# Properties predicted by machine learning for real and hypothetical materials

Cd₄STe₃ (Pmm2) | ML-r2SCAN | average LTC at 300 K excluding isotope scattering, from r2SCAN Boltzmann transport calculations 3.7 W/m-K
Cu₂Li₂O₆Se (R3m), at 300 K | ML-r2SCAN | isotopically pure κ_ph 4.7 W/m-K